Estimates for ideal, clean interfaces

Calculations on BaHI(001)/SnO2(110) with estimated r2SCAN+rVV10 yield a work of separation of 0.41 J/m².
Calculations on P4/nmm HfSiS(001) on P63mc CdBr2(0001) with estimated r2SCAN+rVV10 (remark: this method failed a lab check: work of separation) yield a work of separation of 0.28 J/m².